Surrogate-model predictions

Q: What does ML-predicted r2SCAN give for Se on the Ge site paired with a Ge vacancy in charge state +2 in Ge (diamond-cubic)?
A: The migration barrier is 1.44 eV.